- BaTiO3/SrHfO3 interface grown on SrHfO3(001): an ML model of a dielectric-dependent hybrid + spin-orbit coupling (remark: this method failed a lab check) hole barrier from the first layer into the second 0.92 eV
- lanarkite-type Pb2O(SeO4), (401)-oriented surface, from the bulk band edges: ML-DFT (r2SCAN) ionization potential 6.44 eV
- Ru (10-10) deposited on Ge4As2Te7 (0001): ML-r²SCAN+rVV10 with HSE06 band edges (remark: this method failed a lab check) electron barrier 0.14 eV
- FeAl/SiGe (110): ML-DFT (r2SCAN) interface energy 0.87 J/m²
- KPu2F6 (I4/mmm): ML-hybrid DFT (HSE06) predicted band gap 0.00 eV
- glassy TiO2–HfO2–Al2O3 (46.8 mol% TiO2, 36.3 mol% HfO2, 17 mol% Al2O3): ML-r²SCAN+rVV10 (remark: a learned potential made the glass) Young's modulus 141 GPa
- Sr2LaVO6 (Fm-3m): ML-r²SCAN+U (remark: without LO-TO splitting) highest zone-center phonon frequency 770 cm⁻¹
- CdAl2As2Te (Cmc21): ML-DFT (r2SCAN) shear modulus 29.3 GPa
- amorphous Ga77La15Mg8 oxynitride with 39% N: an ML model of a learned potential density 4.74 g/cm³
- Y7Zr8IrN16 (P-1): ML-DFT (PBEsol) bulk modulus 218 GPa
- InP3/ZnTe (001): ML-r²SCAN with HSE06 band edges (remark: this method failed a lab check) electron barrier 1.30 eV
- Y8C3N4 (R-3m): ML-DFT (r2SCAN) mean linear thermal expansion at 300 K 8.1 ppm/K